Estimates, from a fitted model

# ML-estimated band gap [eV]; ML-estimated point of fusion [kelvin]
La$_{3}$Ti$_{5}$Al$_{10.5}$Ga$_{4.5}$O$_{37}$ = 3.32, 1800
WZnCa$_{2}$O$_{6}$ = 3.61, 1900
Ca$_{0.2}$Fe$_{1.8}$GeSe$_{4}$ = 0.82, 1100
Bi$_{2}$SO$_{6}$ = 3.32, 1200
Na$_{3}$In$_{0.03}$Mo$_{0.97}$O$_{4}$F (Pnma) = 4.68, 1000
Fe$_{0.07}$TeSn$_{0.93}$ = 0.24, 950
Zr$_{0.98}$Cu$_{0.02}$S$_{2}$ (P$\bar{3}$m1) = 1.79, 1700
Ga0.77Sn0.23Ag0.55S2 = 2.47, 1100
Mn0.8Te0.2Se = 1.12, 1100
As0.75O4P0.25PbRb = 3.80, 1100
Li$_{1.4}$Ag$_{0.6}$CdGeS$_{4}$ = 2.72, 1100
Pb$_{0.6}$Ba$_{0.4}$Bi$_{2}$Te$_{2}$S$_{2}$ = 0.36, 1000
Ba2Lu2SiAg2S8 = 2.70, 1500
SbKOSe = 1.99, 840
Hg0.89Cd0.11Te = 0.15, 910
ZnEuSiS$_{4}$ = 2.69, 1400
Ba2MnAs2 = 0.82, 1500
CuMgV2O7 (P-1) = 2.12, 1400
BaYAgS3 = 2.61, 1600
PrNi$_{0.96}$Sb$_{0.94}$Bi$_{0.06}$ = 0.32, 1600
CaB$_{2}$Ru$_{0.16}$C$_{1.84}$ = 1.11, 2200
Ge$_{0.9}$Sn$_{0.1}$S = 1.51, 820
Mg$_{4}$CdTe$_{5}$ = 2.78, 1300
Pr$_{2}$ScNb$_{0.85}$Fe$_{0.15}$O$_{7}$ = 2.74, 2100